A fitted model's guesses for possibly hypothetical materials.

According to ML-HSE06, In26IrN27 (space group F-43m) has a predicted VBM–CBM gap of 0.07 eV. At the ML-r²SCAN+U and HSE06 level, Sr2YWO6 (space group C2/m, no. 12) shows a static relative permittivity of 26.6.